## Ni₀.₄₆Pt₀.₂₈P₀.₂₆ glass
ML-r2SCAN meta-GGA results
remark: a learned potential made the glass; the modulus is about 15% above a fully relaxed glass's
Young's modulus: 107 GPa

## Si₀.₅₂Bi₀.₃₇Ti₀.₁₁O₁.₈₁₅ glass
ML-r2SCAN+rVV10 results
remark: a learned potential made the glass
Young's modulus: 60 GPa

## Al₀.₅₄N₀.₄₆ glass (2.467 g/cm3)
ML-r2SCAN+rVV10 results
remark: a learned potential made the glass
Young's modulus: 251 GPa

## Hf₀.₄₄Zr₀.₃₆Sr₀.₂O₁.₈ glass
ML-r2SCAN+rVV10 results
remark: a learned potential made the glass
Young's modulus: 117 GPa

## W₀.₆₅Si₀.₃₅O₂.₆₅ glass
ML-r2SCAN+rVV10 results
remark: a learned potential made the glass
Young's modulus: 41 GPa

## Ge₀.₁₇Sb₀.₃₁Te₀.₅₂ glass
ML-r2SCAN+rVV10 results
remark: a learned potential made the glass
Young's modulus: 23 GPa

## amorphous Hf63Fe32Si5 oxide
ML-r2SCAN+rVV10 results
remark: a learned potential made the glass
Young's modulus: 128 GPa

## amorphous Ti89Pb11 oxide
ML-r2SCAN+rVV10 results
remark: a learned potential made the glass
Young's modulus: 106 GPa

## As₀.₂₇Sb₀.₃₈Te₀.₃₅ glass
ML-r2SCAN+rVV10 results
remark: a learned potential made the glass
Young's modulus: 25 GPa

## amorphous In65Hf21Mg14 oxide
ML-r2SCAN+rVV10 results
remark: a learned potential made the glass
Young's modulus: 117 GPa

## As₀.₀₅Sb₀.₃Te₀.₀₈S₀.₅₇ glass
ML-r2SCAN+rVV10 results
remark: a learned potential made the glass
Young's modulus: 19 GPa

## La₀.₈₈Zr₀.₁₂O₁.₅₆ glass
ML-r2SCAN+rVV10 results
remark: a learned potential made the glass
Young's modulus: 82 GPa

## PSiOxNy glass (P:Si = 66:34, O:N = 53:47)
ML-r2SCAN+rVV10 results
remark: a learned potential made the glass
Young's modulus: 122 GPa

## Fe₀.₇₁Ni₀.₁₇P₀.₁₂ glass
ML-r2SCAN meta-GGA results
remark: a learned potential made the glass; the modulus is about 15% above a fully relaxed glass's
Young's modulus: 141 GPa

## Sn₀.₄₅In₀.₃₂Ga₀.₂₃O₁.₇₂ glass
ML-r2SCAN+rVV10 results
remark: a learned potential made the glass
Young's modulus: 121 GPa

## amorphous Sb16Ge30Te54
ML-r2SCAN+rVV10 results
remark: a learned potential made the glass
Young's modulus: 25 GPa

## amorphous Al42Ta35B23 oxide
ML-r2SCAN+rVV10 results
remark: a learned potential made the glass
Young's modulus: 93 GPa

## Co₀.₇₉Fe₀.₁₁B₀.₁ glass
ML-r2SCAN meta-GGA results
remark: a learned potential made the glass; the modulus is about 15% above a fully relaxed glass's
Young's modulus: 160 GPa

## TiCaOxNy glass (Ti:Ca = 89:11, O:N = 34:66)
ML-r2SCAN+rVV10 results
remark: a learned potential made the glass
Young's modulus: 153 GPa

## amorphous Sr54Fe31La15 oxide
ML-r2SCAN+rVV10 results
remark: a learned potential made the glass
Young's modulus: 60 GPa

## Nb₀.₁₇Sb₀.₁₁Te₀.₇₂ glass
ML-r2SCAN+rVV10 results
remark: a learned potential made the glass
Young's modulus: 24 GPa

## amorphous Sn57Zn23W20 oxide
ML-r2SCAN+rVV10 results
remark: a learned potential made the glass
Young's modulus: 99 GPa

## amorphous Bi78Ge18La4 oxide
ML-r2SCAN+rVV10 results
remark: a learned potential made the glass
Young's modulus: 46 GPa

## BPAlOxNy glass (B:P:Al = 47:44:9, O:N = 81:19)
ML-r2SCAN+rVV10 results
remark: a learned potential made the glass
Young's modulus: 64 GPa